Estimates, from a fitted model

Columns: ML-estimated band-gap energy [eV]; ML-estimated volume per atom [Å³]; ML-estimated total thermal conductivity [W/(m K)]
KInS2O6 = 4.82 15.31 1.98
Zn2GeSb4S10 = 1.89 23.4 0.92
SrP12Fe4 = 0.23 14.18 9.0
Sn0.2Ge0.8S = 1.45 21.7 0.96
Ba3Sn0.9Bi2.1Se8 = 0.81 30.6 0.412
Na2ZnSi2S6 = 3.72 22.2 1.39
LaCd3Sb3 = 0.14 29.9 1.47
Eu3In2As4 = 0.29 27.5 1.96